{"compound": "Al3Pd2Zn4", "space_group": "C2/m", "method": "ML-DFT-r2SCAN", "elastic stiffness C66 [GPa]": 64}
{"compound": "C14H22N2NiO4S4", "space_group": "#2", "method": "ML-r²SCAN+rVV10", "elastic stiffness C66 [GPa]": 6}
{"compound": "CaInCrSe4", "space_group": "Imma", "method": "ML-r²SCAN+rVV10", "elastic stiffness C66 [GPa]": 5}
{"compound": "VAs2Se4", "space_group": "#12", "method": "ML-r²SCAN+rVV10", "elastic stiffness C66 [GPa]": 21}
{"compound": "Al4H14N2O6P2Zn2", "space_group": "#14", "method": "ML-r²SCAN+rVV10", "elastic stiffness C66 [GPa]": 15}
{"compound": "Y3Au", "space_group": "#86", "method": "ML-DFT-r2SCAN", "elastic stiffness C66 [GPa]": 23}
{"compound": "Y2ZrO5", "space_group": "C2/c", "method": "ML-DFT-r2SCAN", "elastic stiffness C66 [GPa]": 66}
{"compound": "Ca2TlN", "space_group": "#63", "method": "ML-DFT-r2SCAN", "elastic stiffness C66 [GPa]": 27}
{"compound": "Li2MnFeN2", "space_group": "#6", "method": "ML-DFT-r2SCAN", "elastic stiffness C66 [GPa]": 63}
{"compound": "YZn2Si2", "space_group": "#139", "method": "ML-DFT-r2SCAN", "elastic stiffness C66 [GPa]": 40}
{"compound": "Mg2Nb3Co3Ge3B5", "space_group": "#12", "method": "ML-DFT-r2SCAN", "elastic stiffness C66 [GPa]": 115}
{"compound": "CaCu2S2", "space_group": "#62", "method": "ML-DFT-r2SCAN", "elastic stiffness C66 [GPa]": 39}